# Estimates from a network trained on simulations for known or invented materials (not first-principles results)

glassy InAsSbTe (atomic ratio In:As:Sb:Te = 16:22:15:47) by ML-r2SCAN+rVV10 (remark: a learned potential made the glass) → Young's modulus 24.3 GPa
Mn₈H₁₆Br₂O₄U (P1̄, no. 2) by ML-hybrid DFT (HSE06) → estimated band gap 2.24 eV